Rough figures, taken from calculations and perturbed at random

GeO2, +2 state of Ti on interstitial sites, α-quartz by approximate r2SCAN (remark: At the highest saddle the closed shell isn't the lowest electronic state) -> long-range migration barrier (in all three dimensions) 2.06 eV
sphalerite-type CdTe, Ag in place of one Cd atom next to a P atom occupying a Te site by approximate HSE06 -> -1/-2 charge-state transition energy above the VBM 1.06 eV
bulk 2H-MoS2, O_S-W_Mo complex by approximate HSE06 -> pair binding energy for a Fermi level at the conduction band's bottom -0.13 eV
YOF in R-3m, antimony migration by the interstitial mechanism, rhombohedral, charge +5 by approximate r2SCAN (remark: r2SCAN's barrier changed by +0.55 eV from the smaller supercell to the larger, so it may not be converged in the cell's size; In r2SCAN a form with the displaced host atom further from the guest, or the host further rearranged, lies up to 0.5 eV below the lowest compact form; In r2SCAN the search met a form with two or more host atoms on other elements' sites, 2.2 eV under the path's top; The r2SCAN search in 96 sites also met a path whose top is at only about 1.3 eV; The lowest form's or the saddle's largest moves, in the smaller cell and then in HSE06, add up to over 0.8 Å, so HSE06's value is less sure) -> migration barrier (within the (0 0 1) plane) 2.51 eV
ZnSe in F-43m, In migration by the vacancy mechanism, zinc-blende, on Zn's site, paired with a vacancy of Zn, charge -1 by approximate r2SCAN -> rate-limiting migration barrier (in all three dimensions) 1.32 eV
α-Al2O3, complex of Mg substituting for Al and a Cu_i interstitial by approximate HSE06 (remark: Mg_Al–Cu_i can rearrange into a lower defect) -> binding energy (positive if they attract) (Mg_Al(-1) + Cu_i(+2) → Mg_Al–Cu_i(+1)) 1.54 eV
bixbyite In2O3, C-on-O substitution directly beside Ga on the In sublattice by approximate HSE06 -> neutral complex dissociation energy 1.1 eV
α-quartz SiO2, Sn replacing a Si atom paired with a missing O atom by approximate HSE06 (remark: the host may rearrange around Sn_Si–v_O(-2)) -> pair binding energy (Sn_Si(-1) + v_O(-1) → Sn_Si–v_O(-2)) 2.55 eV
β-Ga2O3, substitutional Be on the Ga site and substitutional N on the O site on neighbouring sites by approximate HSE06 (remark: Be_Ga–N_O(+1) is lower with its parts further apart) -> binding energy for Be_Ga(-1) + N_O(+2) → Be_Ga–N_O(+1) 1.22 eV
diamond cubic Si, Au on Si's site next to a vacancy of Si by approximate HSE06 -> binding energy (positive if they attract) (Au_Si(-1) + v_Si(0) → Au_Si–v_Si(-1)) 3.8 eV
4H-SiC, nearest-neighbor pair of silicon on the carbon site and substitutional gallium on the silicon sublattice by approximate HSE06 (remark: Ga_Si–Si_C can rearrange into a lower defect) -> binding energy of the complex formed via Ga_Si(-1) + Si_C(+1) → Ga_Si–Si_C(0) 0.88 eV
monoclinic HfO2, Lu_Hf-Li_i pair by approximate HSE06 (remark: some electrons of Lu_Hf–Li_i(-1) may be the host's own) -> pair binding energy at total charge -1 0 eV
monoclinic ZrO2, F_O-F_O complex by approximate HSE06 -> binding energy in the neutral charge state -0.1 eV
β-Si3N4 in P63/m, substitutional O on the N site directly beside C at a site normally held by N by approximate HSE06 (remark: the host may rearrange around O_N(0)) -> binding energy (positive if they attract) (between neutral defects) 2.92 eV
cubic InP in F-43m, In vacancy with the C_P substitutional defect as its nearest neighbour by approximate HSE06 (remark: C_P–v_In(+3) can rearrange into a lower defect; C_P–v_In can rearrange into a lower defect; v_In(0) can rearrange into a lower defect; the host may rearrange around v_In(0); v_In can rearrange into a lower defect) -> binding energy at E_F = the valence band's top 2.83 eV
alpha-GaN, Ge on Ga's site next to Mn on Ga's site by approximate HSE06 -> binding energy (positive if they attract) (Ge_Ga(+1) + Mn_Ga(-1) → Ge_Ga–Mn_Ga(0)) 0.77 eV
rutile SnO2, Mg on Sn's site by approximate HSE06 (remark: the host may rearrange around Mg_Sn(+1)) -> transition level above valence band (+1/0) 0.79 eV
wurtzite AlN in P63mc, nearest-neighbour pair of a single H interstitial and substitutional O on the N site by approximate HSE06 -> binding energy with pair and constituents neutral 3.81 eV
C-type Sc2O3, nearest-neighbor pair of a scandium vacancy and aluminum in place of one scandium atom by approximate HSE06 (remark: the host may rearrange around Al_Sc–v_Sc(+2); the host may rearrange around Al_Sc–v_Sc(+1)) -> (+2/+1) level measured from the valence band maximum 0.27 eV
MgO in Fm-3m, complex of a F_O substitution and sodium substituting for magnesium by approximate HSE06 -> binding energy, neutral complex from neutral partners 6.99 eV
2H-WSe2, nearest-neighbour configuration of the W vacancy and a vacancy on the W sublattice by approximate HSE06 (remark: the host may rearrange around v_W–v_W(-1)) -> -1/-2 thermodynamic level (from VBM) 1.17 eV
TiO2 in P42/mnm, La(i)(+3), rutile by approximate r2SCAN (remark: The r2SCAN search in the smaller supercell gave a path whose top lies 0.3 eV above this path's highest saddle in that same cell; r2SCAN's barrier changed by -0.38 eV from the smaller supercell to the larger, so it may not be converged in the cell's size; In r2SCAN a form with the displaced host atom further from the guest, or the host further rearranged, lies up to 0.7 eV below the lowest compact form) -> migration barrier (in all three dimensions) 1.49 eV
C in Fd-3m, Ge migration by the interstitial mechanism, diamond-cubic, charge 0, unpaired electrons: 2 by approximate HSE06 (remark: If the spin changes on the way, to 0 unpaired electrons, the barrier in r2SCAN could be as low as 7.22 eV, or lower if opposite spins part; If the spin changes on the way, to 0 unpaired electrons, the barrier in HSE06 could be as low as 7.20 eV, or lower if opposite spins part) -> migration barrier (in all three dimensions) 7.88 eV
cubic Y2O3, Zn on Y's site by approximate HSE06 (remark: some electrons of Zn_Y(-3) may be the host's own) -> transition level above valence band (-1/-3) 5.78 eV